Surrogate-model predictions

We ran ML-predicted r2SCAN+rVV10 on fcc Pt(111)/hexagonal Zr(10-10) and found that its work of separation (WoS) is 5.7 J/m2.